Estimates, from a fitted model

# ML-estimated melting point [kelvins]; ML-estimated atomic volume [Å³]
Zn2Bi | 603, 24.1